Machine-learning estimates, not calculations

the Fd-3m SrPd2 (111)/I4/mmm Mn2Au (110) interface was studied in surrogate r2SCAN+rVV10, where its work of separation W_sep equals 1.88 J m⁻².
P63/mmc Os(10-11) on Pnma YCuS2(100) was studied in surrogate r2SCAN+rVV10 (remark: this method failed a lab check: work of separation), where its work of separation W_sep equals 2.13 J m⁻².